Estimated by a model fitted to DFT

HfO2 (hafnium oxide) (Pca2_1, orthorhombic), calcium–niobium complex (Ca_Hf–Nb_Hf) by ML-estimated hybrid DFT (HSE06) (remark: shallow levels aren't counted) → trap depth Ec − Et (-1/-2) 1.88 eV
4H-SiC (P63mc), Mg on Si's site next to N on Si's site by ML-hybrid DFT (HSE06) → association energy for Fermi energy at the valence band edge (> 0 is attractive) 0.69 eV
α-gallium nitride, beryllium–nitrogen complex (Be_Ga–N_i) by ML-hybrid DFT (HSE06) (remark: shallow levels aren't counted) → trap level Et − Ev (+2/+1) 0.87 eV
ZrO2 (P21/c), Ca migration by the vacancy mechanism, monoclinic, on Zr's site, paired with a vacancy of Zr, charge -6 by ML-DFT (r2SCAN) → migration barrier 2.5 eV